BaSrTi2O6(110) [perovskite (100)] with a fcc Co(110) overlayer
functional: ML-r2SCAN+rVV10
remark: this method failed a lab check
work of separation: 2.0 J/m2

Bi2S3(100) with a BeO(10-10) overlayer
functional: ML-r2SCAN+rVV10
remark: this method failed a lab check
work of separation: 0.4 J/m2